Machine-learning estimates, not calculations

| Formula | Space group | System | Theory | Remark | Donor level (+1/0) above E_v [eV] |
|---|---|---|---|---|---|
| 3C-SiC | F-43m | Ge on Si's site next to O on C's site | surrogate HSE06 | shallow levels aren't counted | 2.15 |